ML estimates for possibly hypothetical materials

* C18H12S14Yb2 [P2_12_12_1]: ML-r2SCAN+rVV10 shear modulus of elasticity 7.3 GPa
* SrYZr2O6 [P21]: ML-r2SCAN+U shear modulus of elasticity 79 GPa
* RhTbTe [P-62m]: ML-r2SCAN shear modulus of elasticity 38.4 GPa
* VIrAs [F-43m]: ML-r2SCAN shear modulus of elasticity 54 GPa